Machine-learning estimates, not calculations

zinc-blende GaSb in F-43m, B in place of one Ga atom paired with substitutional Zn on the Ga sublattice
functional: estimated HSE06
pair binding energy for a Fermi level at mid-gap: 0.01 eV

cubic diamond (C), Bi substituting for C with N substituting for C as its nearest neighbour
functional: surrogate HSE06
remark: shallow levels aren't counted
-1/-2 thermodynamic level (from VBM): 4.97 eV

InP in F-43m, Ru(i) with charge +3, zinc-blende
functional: estimated r2SCAN
activation energy for migration: 1.55 eV

MgO in Fm-3m, N_O-Cu_i complex
functional: ML-estimated HSE06
remark: shallow levels aren't counted
+3/+2 charge-state transition energy above the VBM: 0.25 eV

germanium, Ga_Ge substitutional defect in the first coordination shell of the O interstitial
functional: ML-HSE06
pair binding energy (Ga_Ge(-1) + O_i(0) → Ga_Ge–O_i(-1)): 0.12 eV

alpha-quartz SiO2, C at a site normally held by O and the O_Si substitutional defect on neighbouring sites
functional: ML-predicted HSE06
energy lowering upon pairing, C_O(+2) + O_Si(0) → C_O–O_Si(+2): 5.76 eV

4H-SiC, interstitial F atom immediately neighbouring an extra Fe atom between lattice sites
functional: ML-predicted HSE06
charge-conserving binding energy for F_i(-1) + Fe_i(+2) → F_i–Fe_i(+1): 1.63 eV

α-Al2O3, nearest-neighbor pair of S in place of one O atom and Lu at an Al site
functional: ML-HSE06
remark: shallow levels aren't counted
ε(+2/+1) referenced to the valence band edge: 1.82 eV

HfO2, +2 state of the Te interstitial, polar orthorhombic
functional: ML-estimated HSE06
long-range migration barrier: 1.67 eV

β-Ga2O3, nearest-neighbor pair of Si on the Ga site and a Fe atom occupying a Ga site
functional: ML-predicted HSE06
remark: shallow levels aren't counted
charge transition level (+1/0) below the conduction band minimum: 0.84 eV

β-Si3N4, K at an interstitial site with the Sn_Si substitutional defect as its nearest neighbour
functional: ML-estimated HSE06
defect-pair binding energy for Sn_Si(-2) + K_i(+1) → Sn_Si–K_i(-1): 1.81 eV

CdTe, 0 state of substitutional O on the Te sublattice diffusing with a Te vacancy, zinc-blende
functional: ML-predicted HSE06
migration enthalpy: 1.76 eV